Predictions of a model fitted to DFT for possibly hypothetical materials (not calculations)

## Ba2SnOF6 (Cc)
ML-HSE06, of the electrons alone, at long wavelengths results
optical anisotropy Δn: 0.038

## hexagonal HfMgTiAs2O10 (P63/mmc)
ML-r²SCAN results
optical anisotropy Δn: 0.098

## orthorhombic BeSiO3 (Pnma)
ML-HSE results
optical anisotropy Δn: 0.012

## orthorhombic KLiPuS3 (Cmcm)
ML-HSE results
optical anisotropy Δn: 0.553

## Ti4PO12 (P1)
ML-HSE results
optical anisotropy Δn: 0.185

## CaAlB3O7 (Cmme)
ML-r²SCAN results
optical anisotropy Δn: 0.016

## SrCaAuSb (P4/nmm)
ML-r2SCAN, of the electrons alone, at long wavelengths results
optical anisotropy Δn: 0.072

## monoclinic Ca4Ti5Si4O22 (C2/m)
ML-HSE results
optical anisotropy Δn: 0.154

## rhombohedral Sr3BeO4 (R-3c)
ML-r²SCAN results
optical anisotropy Δn: 0.017

## tetragonal CsZrPS5 (I4/m)
ML-HSE results
optical anisotropy Δn: 0.293

## triclinic Ni2MnO4 (P-1)
ML-HSE results
optical anisotropy Δn: 0.236

## cubic Be2MnTeO6 (Fm-3m)
ML-HSE results
optical anisotropy Δn: 0.009